| compound | symmetry | method | result |
|---|---|---|---|
| Sr16Ni15OsO48 | Cm | ML-r²SCAN shifted to the HSE06 gap | energy at which direct absorption first reaches 1 per micrometre 2.02 eV |
| GdLa15O24 | C2 | ML-r²SCAN and HSE06 | largest shear piezoelectric strain coefficient 0.53 pC/N |